Rough figures, taken from calculations and perturbed at random.

Approximate HSE06 hybrid DFT predicts the migration energy (E_m) for three-dimensional transport for interstitial vanadium diffusion in OZn (P63mc, wurtzite, charge state +3, unpaired electrons: 2) (remark: In r2SCAN a form with the displaced host atom further from the guest, or the host further rearranged, lies up to 0.3 eV below the lowest compact form) to be about 0.84 eV.
Method: approximate r2SCAN meta-GGA; property: (0 0 1) in-plane migration barrier; structure: Sn migration by the interstitial mechanism in AlN (P63mc, wurtzite, charge +4) (remark: r2SCAN's barrier changed by -0.40 eV from the smaller supercell to the larger, so it may not be converged in the cell's size; In r2SCAN a form with the displaced host atom further from the guest, or the host further rearranged, lies up to 0.5 eV below the lowest compact form); value: 3.03 eV.
Turning to Cr migration by the vacancy mechanism in Ag (Fm-3m, fcc, on Ag's site, paired with a vacancy of Ag), the approximate r2SCAN meta-GGA migration energy (E_m) for three-dimensional transport amounts to 1.10 eV.
The approximate r2SCAN meta-GGA functional places the E_mig along [0 0 1] for W migration by the interstitial mechanism in Si2N2O (Cmc21, orthorhombic, charge +2, unpaired electrons: 2) (remark: If the spin changes on the way, to 4 unpaired electrons, the barrier in r2SCAN could be as low as 0.76 eV; If the spin changes on the way, to 4 unpaired electrons, the barrier in HSE06 could be as low as 0.77 eV) at about 1.0 eV.
For nickel-vacancy-assisted migration of nickel-site zinc in Ni (Fm-3m, fcc), we find the approximate r2SCAN meta-GGA migration energy (E_m) for three-dimensional transport to be about 1.72 eV.
Based on approximate HSE06 hybrid DFT, the E_mig along [0 0 1] for Ca_i migration in GeO2 (P3121, α-quartz, charge state +2) is estimated at about 0.00 eV.
Note that the approximate HSE06 hybrid DFT migration energy (E_m) for three-dimensional transport for Ca_i migration in O3Sc2 (Ia-3, bixbyite, charge state +2) is about 2.3 eV.
The short answer is that the approximate HSE06 hybrid DFT migration energy (E_m) for three-dimensional transport for Ca migration by the interstitial mechanism in CdTe (F-43m, zinc-blende, charge +2) is about 0.9 eV.
